These calculated values have been blurred a little, so none is exact.

The top of the highest hop in which the guest moves for Al migration by the vacancy mechanism in CdTe (F-43m, zinc-blende, on Cd's site, paired with a vacancy of Cd, charge -1), according to approximate hybrid DFT (HSE06), is 1.8 eV.
Our approximate hybrid DFT (HSE06) estimate of the top of the highest hop in which the guest moves for migration of the N$_\text{O}$–V$_\text{O}$ pair in bixbyite Y$_2$O$_3$ (1+ charge state) is 1.07 eV.
We report the approximate DFT (r2SCAN) top of the highest hop in which the guest moves for migration of the S$_\text{P}$–V$_\text{P}$ pair in zinc-blende GaP (2+ charge state) (remark: The guest and the vacancy have formal charges of one sign, so they may repel, and be kept together only by the definition) as 2.20 eV.
For the top of the highest hop in which the guest moves for migration of the Al$_\text{Y}$–V$_\text{Y}$ pair in bixbyite Y$_2$O$_3$ (3- charge state), the approximate hybrid DFT (HSE06) value is 2.2 eV.
At the approximate DFT (r2SCAN) level, the top of the highest hop in which the guest moves for migration of the F$_\text{O}$–V$_\text{O}$ pair in rutile SnO$_2$ (1+ charge state) (remark: The lowest form has the vacancy as far from the guest as the definition allows, so they may repel, and be kept together only by the definition; In r2SCAN, at the highest saddle, a mostly filled level lies 0.13 eV above the host's conduction edge, so with that method's gap the defect may not hold this charge there) is 2.00 eV.
In the approximate DFT (r2SCAN) description of migration of the Mg$_\text{Al}$–V$_\text{Al}$ pair in zinc-blende AlAs (4- charge state) (remark: The guest and the vacancy have formal charges of one sign, so they may repel, and be kept together only by the definition; In r2SCAN a form with the empty site further from the guest, or the host further rearranged, lies up to 0.3 eV below the lowest compact form; The r2SCAN search in 216 sites also met a path whose top is at only about 1.5 eV), the top of the highest hop in which the guest moves is about 1.40 eV.
If you need the top of the highest hop in which the guest moves for N migration by the vacancy mechanism in SiC (F-43m, 3C, on Si's site, paired with a vacancy of Si, charge +1, unpaired electrons: 2) (remark: In r2SCAN a form with the empty site further from the guest, or the host further rearranged, lies up to 0.4 eV below the lowest compact form; In r2SCAN the search met a form with two or more host atoms on other elements' sites, 6.0 eV under the path's top; The r2SCAN search in 128 sites also met a path whose top is at only about 4.5 eV), approximate DFT (r2SCAN) gives 6.14 eV.
Applied to migration of the Fe$_\text{Ga}$–V$_\text{Ga}$ pair in zinc-blende GaSb (3- charge state, unpaired electrons: 5), approximate DFT (r2SCAN) gives the top of the highest hop in which the guest moves as about 0.41 eV.
